{"formula": "SbAs₃Se₆", "sg": "P2₁/m", "case": "Cr_{As}", "xc": "ML-r²SCAN+rVV10 with HSE06 band edges", "remark": "further charges may be stable", "(−1/0) charge transition level above the VBM [eV]": 0.6}
{"formula": "SCd₂BiSb", "sg": "Pnma", "xc": "ML-rev-vdW-DF2", "estimated VBM–CBM gap [eV]": 0.0}
{"formula": "Al0.3125Ga0.6875Sb/In0.6875Al0.25Ga0.0625As0.9375P0.0625 on AlP0.0625Sb0.9375(001)", "xc": "ML-HSE06+SOC", "remark": "this method failed a lab check", "CBO (In₀.₆₈₇₅Al₀.₂₅Ga₀.₀₆₂₅As₀.₉₃₇₅P₀.₀₆₂₅ − Al₀.₃₁₂₅Ga₀.₆₈₇₅Sb) [eV]": -0.8}
{"formula": "amorphous Co45Fe22Nb25Y8", "xc": "ML-r2SCAN", "remark": "a learned potential made the glass", "density (d) [g/cm3]": 8.0}
{"formula": "Ag₂AcSrO₄", "sg": "P3̄m1", "case": "V_{Ag}", "xc": "ML-r²SCAN with HSE06 band edges", "remark": "further charges may be stable", "(−1/0) charge transition level above the VBM [eV]": 0.6}
{"formula": "SrAgP", "sg": "P63/mmc", "case": "Tb on Ag's site", "xc": "ML-r²SCAN with HSE06 band edges", "remark": "further charges may be stable; 4f levels left out", "(0/+1) charge transition level above the VBM [eV]": 0.7}
{"formula": "a-SiO₂/(Ag,P)O_x/a-HfO₂ (Ag:P = 75:25 in the interlayer)", "xc": "ML-r2SCAN", "remark": "a learned potential made the glass; this method failed a lab check; the HfO2 is largely crystalline", "V_t shift [V]": -0.90}
{"formula": "monolayer Bi2Te3 on HfSiS", "xc": "ML-r²SCAN+rVV10", "W_ad (unrelaxed) [J/m^2]": 0.3}
{"formula": "S in the Pt matrix (T = 450 K)", "xc": "ML-r2SCAN", "free energy of solute segregation to grain boundaries [eV]": -1.3}
{"formula": "polar orthorhombic HfO₂", "sg": "Pca2₁", "case": "Sc_{Hf}, at the chemical potential limit most favorable to the defect", "xc": "ML-r²SCAN with HSE06 band edges", "remark": "further charges may be stable", "formation energy for E_F in the middle of the band gap [eV]": -0.4}
{"formula": "Sc₂H₂RhAuZn₂", "sg": "P4̄m2", "xc": "ML-r2SCAN", "unscreened plasma frequency [eV]": 4.7}
{"formula": "Zr₂P₁₂N (102) surface", "sg": "P4mm", "xc": "ML-r2SCAN", "surface energy σ [J/m^2]": 0.6}